Crystal, Space group, Method, Result
sodium orthovanadate (Na3VO4), C2/c, ML-r2SCAN, electronic permittivity 2.72
HfSc2Ta2TiO12, P-43m, ML-HSE06, electronic permittivity 4.83
MnFeSb4O12, C2/c, ML-HSE06, electronic permittivity 4.13
thulium aluminum garnet (Tm3Al5O12), Pm, ML-r2SCAN, electronic permittivity by r2SCAN 3.50
cadmium selenide (CdSe), Amm2, ML-r2SCANh, electronic permittivity 6.03
Bi3HfGe5BO18, P1, ML-r2SCAN, electronic permittivity 3.85
YTaN3, P21/c, ML-r2SCAN, electronic permittivity 10.2
Ca9TmIn9N16, P-1, ML-r2SCAN, electronic permittivity 6.72